These calculated values have been blurred a little, so none is exact

Task: estimate the approximate HSE06 result for a complex of a La atom occupying a Hf site and Mg replacing a Hf atom in polar orthorhombic HfO2.
Answer: ε(0/-1) above the valence band maximum 1.19 eV